Surrogate-model predictions

Formula; Functional; Remark; Result
cubic Co2MnSi (110)/cubic ZnS (110); estimated r2SCAN+rVV10; this method failed a lab check: work of separation; work per unit area to separate the interface into two free surfaces 1.33 J m-2
orthorhombic Pd3Te2 (010)/cubic PbSe (100); estimated r2SCAN+rVV10; this method failed a lab check: work of separation; work per unit area to separate the interface into two free surfaces 0.93 J m-2
hexagonal Hf (10-11)/hexagonal Ti (0001); estimated r2SCAN+rVV10; -; work per unit area to separate the interface into two free surfaces 3.9 J m-2
413 MAX phase AlTi4N3 (0001)/hexagonal BN (0001); estimated r2SCAN+rVV10; this method failed a lab check: work of separation; work per unit area to separate the interface into two free surfaces 0.93 J m-2
bcc Cr (100)/cubic Cs2PtCl6 (111); estimated r2SCAN+rVV10; this method failed a lab check: work of separation; work per unit area to separate the interface into two free surfaces 1.13 J m-2
tetragonal MoSi2 (110)/hexagonal TaS2 (0001); estimated r2SCAN+rVV10; -; work per unit area to separate the interface into two free surfaces 1.4 J m-2
AlB2-type YbSi2 (11-21)/bct In (101); estimated r2SCAN+rVV10; -; work per unit area to separate the interface into two free surfaces 1.16 J m-2
CrSi2-type TaGe2 (10-10)/ζ-Fe2N-type W2C (010); estimated r2SCAN+rVV10; -; work per unit area to separate the interface into two free surfaces 4.25 J m-2
D88 Ti5Si3 (10-10)/rhombohedral NaN3 (01-12); estimated r2SCAN+rVV10; this method failed a lab check: work of separation; work per unit area to separate the interface into two free surfaces 1.33 J m-2
monoclinic TaS3 (10-1)/face-centered cubic Ni (111); estimated r2SCAN+rVV10; -; work per unit area to separate the interface into two free surfaces 1.57 J m-2
C2/m ZnV2O6(201) on P21/c Ba2TiO4(001); estimated r2SCAN+rVV10; -; work per unit area to separate the interface into two free surfaces 0.78 J m-2
Co (0001) deposited on anti-CdI2-structured Ta2C (01−11); estimated r2SCAN+rVV10; this method has passed no lab check, and failed one on pairs that react; reversible work per unit area to separate the interface into two free surfaces 4.11 J m-2